Neural-network predictions for possibly hypothetical materials (not first-principles results).

When ZrTeSe$_2$ (Pnma) (at 300 K) is calculated with ML-r2SCAN+rVV10, the lattice thermal conductivity κ$_{pure}$ of isotopically pure material is 3 W/(m K). We ran ML-DFT-r2SCAN on monoclinic Li2 Mn3 O6 Rb1 (#10) and found that its κ$_L$ (avg., isotopically pure, 300 K, r2SCAN-BTE) is 6 W/(m K). We ran ML-DFT-r2SCAN on TcAsP$_2$O$_{10}$ (R$\bar{3}$m) (temperature: 300) and found that its κ$_L$ (avg., isotopically pure, 300 K, r2SCAN-BTE) is 5 W/(m K). We ran ML-r2SCAN+U on LiGaTiO$_4$ (Imma) (at 300 K) and found that its lattice thermal conductivity κ$_{pure}$ of isotopically pure material is 7 W/(m K). When Al$_3$InGa$_8$P$_{12}$ (I$\bar{4}$m2) is calculated with ML-DFT-r2SCAN, the κ$_L$ (avg., isotopically pure, 300 K, r2SCAN-BTE) is 44 W/(m K). We ran ML-r2SCAN+rVV10 on ZnIn2Te4 (Fd-3m) and found that its κ$_L$ (avg., isotopically pure, 300 K, r2SCAN-BTE) is 2.4 W/(m K). When Cs$_4$Rb$_2$SbAs (P$\bar{6}$m2) (at 300 K) is calculated with ML-DFT-r2SCAN, the lattice thermal conductivity κ$_{pure}$ of isotopically pure material is 0.4 W/(m K). When Gd7TmGa8O24 (Cm) (at 300 K) is calculated with ML-DFT-r2SCAN, the lattice thermal conductivity κ$_{pure}$ of isotopically pure material is 4 W/(m K). When Li$_2$Ho$_2$B$_2$TeO$_{10}$ (P2$_1$/c) (at 300 K) is calculated with ML-DFT-r2SCAN, the lattice thermal conductivity κ$_{pure}$ of isotopically pure material is 5 W/(m K). We ran ML-DFT-r2SCAN on RbMnIO6 (P1) and found that its κ$_L$ (avg., isotopically pure, 300 K, r2SCAN-BTE) is 4 W/(m K). We ran ML-r2SCAN+rVV10 on RhPSe4 (P-1) (at 300 K) and found that its lattice thermal conductivity κ$_{pure}$ of isotopically pure material is 4 W/(m K). When Hg$_2$ScSbO$_6$ (P2$_1$/c) (temperature: 300) is calculated with ML-DFT-r2SCAN, the κ$_L$ (avg., isotopically pure, 300 K, r2SCAN-BTE) is 3 W/(m K).